Surrogate-model predictions

According to estimated r²SCAN+rVV10, Hf (0001) [P63/mmc] covered by Y2C3 (100) [I-43d] has an interfacial work of separation of 3.53 J/m².
At the estimated r²SCAN+rVV10 level, Al (100) [Fm-3m] covered by Ti2Se (100) [Pnnm] shows an interfacial work of separation of 2.57 J/m².
According to estimated r²SCAN+rVV10, Cr3Si (110) [Pm-3n] covered by Ru5Si3 (110) [Pbam] has an interfacial work of separation of 5.8 J/m².
At the estimated r²SCAN+rVV10 level, YPtSb (100) [F-43m] covered by TiAl (101) [P4/mmm] (remark: this method failed a lab check: work of separation) shows an interfacial work of separation of 2.11 J/m².
According to estimated r²SCAN+rVV10, Sc (0001)/corundum-type Al2O3 (01−12) (remark: this method failed a lab check: a work of adhesion's change between two substrates) has an interfacial work of separation of 1.98 J/m².
At the estimated r²SCAN+rVV10 level, FeRh (100) [Pm-3m] covered by TiC (100) [Fm-3m] shows an interfacial work of separation of 4.52 J/m².
At the estimated r²SCAN+rVV10 level, KrF2 (101) [I4/mmm] covered by Pd3Te2 (010) [Cmcm] (remark: this method failed a lab check: work of separation) shows an interfacial work of separation of 1.84 J/m².
At the estimated r²SCAN+rVV10 level, Nb2GaC (0001) [P63/mmc] covered by FeNi3 (111) [Pm-3m] shows an interfacial work of separation of 5.2 J/m².
According to estimated r²SCAN+rVV10, FePt (100) [P4/mmm] covered by Ta2C (01-11) [P-3m1] has an interfacial work of separation of 5.02 J/m².
At the estimated r²SCAN+rVV10 level, Cmcm YGe(010) on I41md NbAs(103) shows an interfacial work of separation of 1.93 J/m².
According to estimated r²SCAN+rVV10, Fm-3m Cu(100) on Pbca HfO2(010) (remark: this method failed a lab check: work of separation) has an interfacial work of separation of 1.47 J/m².
According to estimated r²SCAN+rVV10, FeAs2 (001) [Pnnm] covered by GaS (0001) [P63/mmc] has an interfacial work of separation of 0.67 J/m².